Every entry in this file is a machine-learned estimate of what the listed functional would return, not a calculated or measured result. Some random noise has been added.

What does estimated HSE06 give for the E_b (neutral defects, > 0 is attractive) of Zr on Ge's site next to interstitial Ag in zinc-blende SiGe (F-43m, an ordered alloy)? about 2.3 eV.
For reference, the estimated r2SCAN solute segregation energy (energy with the dopant at its preferred interface site less that with it in the semiconductor) for carbon on a host lattice site at the interface of Hf4CuSi4 on Si(001) (remark: an idealized interface) is -1.48 eV.
The estimated r2SCAN interface segregation energy for the Cu_i defect placed at the Yb-on-Si(111) interface (remark: an idealized interface) is -1.8 eV.
The estimated HSE06 number for the binding energy of the complex (neutral defects, energy cost of separating the pair) of Y on Hf's site next to interstitial Li in monoclinic HfO2 (P21/c) is 5.3 eV.
The estimated r2SCAN data give the relaxed separation work (lower of the values for leaving the impurity on the film or on the substrate) for Ir(111) bonded to Al-terminated 312 MAX-type Ti3AlC2(0001) with 1.1e15 atoms/cm² of manganese in between (remark: not checked against measurements) as about 4.0 J m⁻².
The binding energy Eb (energy released on pairing) for neutral pair from neutral constituents for substitutional chlorine on the oxygen site paired with interstitial palladium in cubic Y₂O₃ (Ia3̄), according to estimated HSE06, is 0.56 eV.
The estimated r2SCAN prediction for the dopant segregation energy (positive if the dopant prefers the semiconductor interior to every interface site) of an interface between NbGe2 and Si(111) containing interstitial zinc (remark: an idealized interface) is about -2.4 eV.
